Estimated by a model fitted to DFT

diamond-cubic C (Fd-3m, cubic), Au hopping between interstitial positions, neutral / ML-r2SCAN / migration barrier: 4.52 eV
HfO2 (Pca21, orthorhombic), W_Hf-V_Hf pair / ML-estimated HSE06 / E_bind for W_Hf^{2+} + V_Hf^{1-} -> (W_Hf–V_Hf)^{1+} (positive means attraction): 0.82 eV
diamond cubic Si (Fd-3m, cubic), Cl_Si-Te_Si pair / estimated HSE06 / E_bind for Cl_Si^{0} + Te_Si^{1+} -> (Cl_Si–Te_Si)^{1+} (positive means attraction): 2.23 eV
rutile TiO2, Re_Ti-Si_Ti pair / surrogate HSE06 / E_bind for Re_Ti^{1-} + Si_Ti^{0} -> (Re_Ti–Si_Ti)^{1-} (positive means attraction): 0.03 eV
4H-SiC (P63mc), Co on C's site next to Ti on C's site / ML-HSE06 / E_bind for Co_C^{0} + Ti_C^{0} -> (Co_C–Ti_C)^{0} (positive means attraction): 0.54 eV
c-BN, Ge_B-La_B pair / estimated HSE06 / E_bind for Ge_B^{1-} + La_B^{0} -> (Ge_B–La_B)^{1-} (positive means attraction): 0.7 eV
α-Al2O3 (R-3c, rhombohedral), Li_Al-F_i pair / ML-HSE06 (remark: shallow levels aren't counted) / (0/1−) thermodynamic transition level above the valence band edge: 1.34 eV
alpha-quartz SiO2, Lu_Si-H_i pair / surrogate HSE06 / E_bind for Lu_Si^{0} + H_i^{1+} -> (Lu_Si–H_i)^{1+} (positive means attraction): 1.23 eV
zircon-type ZrSiO4, N_i-Na_i pair / estimated HSE06 / E_bind for N_i^{2-} + Na_i^{1+} -> (N_i–Na_i)^{1-} (positive means attraction): 1.38 eV
monoclinic ZrO2 (P21/c), Ag on Zr's site next to interstitial H / ML-HSE06 (remark: shallow levels aren't counted) / (0/1−) thermodynamic transition level below the conduction band edge: 3.71 eV
InGaZnO4 (P2/m), Ta on Ga's site next to a vacancy of O, an ordered alloy / estimated HSE06 / E_bind for Ta_Ga^{2+} + V_O^{0} -> (Ta_Ga–V_O)^{2+} (positive means attraction): -0.15 eV
zinc-blende InP (F-43m, cubic), Hf_In-Co_i pair / ML-predicted HSE06 / E_bind for neutral defects (positive means attraction): -0.28 eV
alpha-GaN, V_N-Cr_i pair / surrogate HSE06 / E_bind for V_N^{1+} + Cr_i^{0} -> (V_N–Cr_i)^{1+} (positive means attraction): 1.92 eV
zinc-blende SiGe (F-43m), Bi on Si's site next to interstitial O, an ordered alloy / estimated HSE06 / E_bind for neutral defects (positive means attraction): 0.05 eV
In2O3 (Ia-3), Fe migration by the vacancy mechanism, bixbyite, on In's site, paired with a vacancy of In, charge -2 / ML-predicted r2SCAN / migration barrier: 2.12 eV
zinc-blende GaP (F-43m, cubic), Ge hopping between interstitial positions, neutral / ML-estimated r2SCAN / migration barrier: 0.8 eV
garnet Al5Y3O12 (Ia-3d, cubic), migration of the As_O–V_O pair, -1 charge state / ML-predicted r2SCAN / migration barrier: 3.6 eV
β-Si3N4 (P63/m), Mg on Si's site next to interstitial Be / ML-estimated HSE06 (remark: shallow levels aren't counted) / (1+/0) thermodynamic transition level above the valence band edge: 0.24 eV
bixbyite Sc2O3 (Ia-3, cubic), Ca hopping between interstitial positions, +2 charge state / ML-predicted r2SCAN / migration barrier: 1.72 eV
monoclinic Ga2O3, Y_Ga-V_Ga pair / estimated HSE06 / E_bind for Y_Ga^{0} + V_Ga^{1+} -> (Y_Ga–V_Ga)^{1+} (positive means attraction): 0.08 eV
orthorhombic Si2N2O (Cmc21, orthorhombic), Zn hopping between interstitial positions, +1 charge state / ML-HSE06 / migration barrier: 0.41 eV